Estimated by a model fitted to DFT

surrogate HSE06 gives a complex of substitutional Ga on the C sublattice and a Si vacancy in 4H-SiC a binding energy (positive if they attract) (Fermi level at the valence band's top) of 3.87 eV.
ML-predicted HSE06 predicts that one C atom in an interstitial position and the F_i defect on neighbouring sites in α-quartz GeO2 (P3121) has a fixed-charge binding energy (q = 0) of 1.76 eV.
ML-predicted HSE06 predicts that In on the Cu sublattice and interstitial Fe side by side in cuprite Cu2O has a binding energy (positive if they attract) (In_Cu(0) + Fe_i(0) → In_Cu–Fe_i(0)) of 0.07 eV.
ML-HSE06 predicts that the Fe_Hf substitutional defect and Sc on the Hf sublattice on neighbouring sites in monoclinic HfO2 has a defect-pair binding energy for Fe_Hf(0) + Sc_Hf(-1) → Fe_Hf–Sc_Hf(-1) of 0.14 eV.
surrogate HSE gives O on N's site next to interstitial vanadium (V, which isn't a vacancy) in wurtzite GaN (P63mc) a pairing energy for (O_N-vanadiumᵢ)••• formed from O_N• + vanadiumᵢ•• (isolated defects minus complex) of -1.14 eV.
ML-HSE06 gives the nearest-neighbour pair of Hf on the Al sublattice and the Cu_i defect in θ-Al2O3 (C2/m) a binding energy (positive if they attract) (Fermi level at mid-gap) of -0.29 eV.
estimated HSE06 gives the nearest-neighbour configuration of P occupying one Ga site and a single Li interstitial in zinc-blende GaAs (F-43m) a charge-conserving binding energy for P_Ga(0) + Li_i(+1) → P_Ga–Li_i(+1) of 0.39 eV.
ML-HSE06 gives the Na-on-Zr substitution as a nearest neighbour of Cl occupying one O site in monoclinic ZrO2 (P21/c) a binding energy (positive if they attract) (Cl_O(+1) + Na_Zr(+1) → Cl_O–Na_Zr(+2)) of 1.48 eV.
ML-estimated HSE06 gives Cd on the Sc site paired with interstitial Cu in cubic Sc2O3 (Ia-3) a charge-conserving binding energy for Cd_Sc(-1) + Cu_i(+2) → Cd_Sc–Cu_i(+1) of 0.91 eV.
ML-predicted HSE06 predicts that substitutional Sr on the La site next to one Ni atom in place of a host Al atom in rhombohedral LaAlO3 has a binding energy associated with Ni_Al(+2) + Sr_La(0) → Ni_Al–Sr_La(+2) of 0.3 eV.
ML-predicted HSE06 predicts that As substituting for O as a nearest neighbour of N at a site normally held by O in α-quartz SiO2 has an energy released by the reaction As_O(0) + N_O(0) → As_O–N_O(0) of 2.11 eV.
ML-HSE06 predicts that a strontium interstitial beside phosphorus substituting for strontium in tetragonal SrTiO3 (I4/mcm) has a stabilization energy of the pair in P_Sr(0) + Sr_i(+2) → P_Sr–Sr_i(+2) of 0.78 eV.
ML-HSE06 gives the 1NN complex of Zn substituting for Ga with Mo at a site normally held by Ga in β-Ga2O3 a binding energy when E_F lies at mid-gap of 0.9 eV.
ML-HSE06 gives the Cl_O-Ga_O pair in rutile SnO2 (P42/mnm) a fixed-charge binding energy for Cl_O(+1) + Ga_O(-1) → Cl_O–Ga_O(0) of 0.92 eV.
estimated HSE06 predicts that the La_Si-O_i complex in beta-Si3N4 has an energy released by the reaction La_Si(+1) + O_i(0) → La_Si–O_i(+1) of 1.52 eV.
ML-estimated HSE06 gives a sodium interstitial beside sulfur substituting for nitrogen in cubic BN a binding energy (positive if they attract) (S_N(+1) + Na_i(+1) → S_N–Na_i(+2)) of -0.95 eV.
ML-HSE06 predicts that the first-neighbour pair formed by a single C interstitial and Y occupying one La site in hexagonal La2O3 has a complex binding energy for total charge +4 of 0.61 eV.
estimated HSE06 gives the Y_Mg-Cr_i pair in rock-salt MgO a binding energy of the +3 complex of -0.86 eV.
ML-HSE06 predicts that the Ga_Zn-Ge_Zn complex in wurtzite ZnO (P63mc) has a binding energy (positive if they attract) (Fermi level at mid-gap) of -0.94 eV.
surrogate HSE06 predicts that the H interstitial with P on the Al sublattice as its nearest neighbour in wurtzite AlN (P63mc) has a binding energy (attraction positive) for P_Al(-2) + H_i(-1) → P_Al–H_i(-3) of 0.09 eV.
ML-estimated HSE06 predicts that the N_C-F_i complex in diamond (C) has a binding energy (positive if they attract) (N_C(-1) + F_i(-1) → N_C–F_i(-2)) of 0.45 eV.
estimated HSE06 predicts that a substitutional arsenic impurity neighboring a vanadium interstitial defect in silicon has a binding energy Eb (> 0 is attractive) for As_Si⁺ + vanadium_i⁰ + e⁻ → (As_Si–vanadium_i)⁰ of 0.49 eV.
ML-estimated HSE06 predicts that C on the Se site next to an O_Se substitution in 2H-WSe2 has a binding energy at E_F = mid-gap of 0 eV.
ML-HSE06 predicts that the first-neighbour pair formed by N occupying one O site and Si occupying one O site in wurtzite BeO has a binding energy for all-neutral constituents of 2.48 eV.